Approximate values: calculated results with some random noise added.

For Al on Zr's site next to a vacancy of O in monoclinic ZrO2 (P21/c), the lowest energy found relative to the nearest-neighbour configuration for defects 4.31 Å apart in charge state +1 at the approximate r2SCAN level of theory is about 0.87 eV.
The predicted lowest energy found relative to the nearest-neighbour configuration for defects 4.01 Å apart in charge state 0 for Sn on Ge's site next to Sn on Ge's site in diamond-cubic Ge (Fd-3m), using approximate r2SCAN, is about 0.09 eV.
[approximate r2SCAN] The lowest energy found relative to the nearest-neighbour configuration for defects 4.52 Å apart in charge state +2 for the vacancy-Zr pair (VO–ZrHf) in monoclinic hafnium(IV) oxide is about 0.0 eV.
In the case of the Ta-Cl pair (TaW–ClS) in tungstenite (tungsten(IV) sulfide) (P6_3/mmc, hexagonal), the lowest energy found relative to the nearest-neighbour configuration for defects 3.96 Å apart in charge state 0 from approximate r2SCAN is 0.12 eV.
We report the approximate r2SCAN lowest energy found relative to the nearest-neighbour configuration for defects 4.49 Å apart in charge state -2 for the Sc-N pair (ScHf–NO) in baddeleyite-type hafnium(IV) oxide as -0.10 eV.
For the Zn-Si pair (ZnGa–SiGa) in CuAu-I ordered In0.5Ga0.5As (P-4m2, tetragonal, modeled as an ordered alloy), approximate r2SCAN gives the lowest energy found relative to the nearest-neighbour configuration for defects 5.92 Å apart in charge state 0 as 0.1 eV.
Entry for the C-B pair (CN–BGa) in α-gallium mononitride: approximate r2SCAN lowest energy found relative to the nearest-neighbour configuration for defects 4.54 Å apart in charge state -1 = 0.1 eV.
According to approximate r2SCAN, the lowest energy found relative to the nearest-neighbour configuration for defects 4.26 Å apart in charge state 0 for the Ta-N pair (TaSn–NO) in tetragonal rutile tin(IV) oxide equals about 0.62 eV.
We report the approximate r2SCAN lowest energy found relative to the nearest-neighbour configuration for defects 3.23 Å apart in charge state 0 for the Li-F pair (LiGa–FN) in alpha-gallium mononitride as about 1.23 eV.
Going by approximate r2SCAN, the lowest energy found relative to the nearest-neighbour configuration for defects 4.94 Å apart in charge state 0 for Na on Sn's site next to Y on Sn's site in alpha-SnO (P4/nmm) should be -0.09 eV.
The approximate r2SCAN prediction for the lowest energy found relative to the nearest-neighbour configuration for defects 4.47 Å apart in charge state -2 of the Si-C pair (SiHf–CO) in ferroelectric orthorhombic hafnium(IV) oxide is 0.85 eV.
For the Mg-F pair (MgHf–FO) in orthorhombic HfO2 (hafnium(IV) oxide) (Pca2_1, orthorhombic), the lowest energy found relative to the nearest-neighbour configuration for defects 4.8 Å apart in charge state -1 expected from approximate r2SCAN is about 0.6 eV.
Entry for the vacancy-Al pair (VO–AlSc) in cubic scandium sesquioxide (Ia-3, cubic): approximate r2SCAN lowest energy found relative to the nearest-neighbour configuration for defects 4.65 Å apart in charge state +2 = 1.0 eV.
With the approximate r2SCAN functional, the lowest energy found relative to the nearest-neighbour configuration for defects 3.84 Å apart in charge state -2 for the N-N pair (NO–NO) in monoclinic ordered Hf0.5Zr0.5O2 (Pc, monoclinic, modeled as an ordered alloy) works out to about -0.03 eV.
Question: For the S-Ga pair (SN–GaAl) in wurtzite aluminium nitride, what is the lowest energy found relative to the nearest-neighbour configuration for defects 3.64 Å apart in charge state +1 in approximate r2SCAN? Answer: -0.14 eV.
Next is the Si-N pair (SiHf–NO) in zircon-type hafnium(IV) silicate, where approximate r2SCAN puts the lowest energy found relative to the nearest-neighbour configuration for defects 4.53 Å apart in charge state -1 at about 0.7 eV.
Checked the approximate r2SCAN lowest energy found relative to the nearest-neighbour configuration for defects 3.56 Å apart in charge state -1 for the P-Be pair (PC–BeC) in diamond (carbon) and got about 0.3 eV.
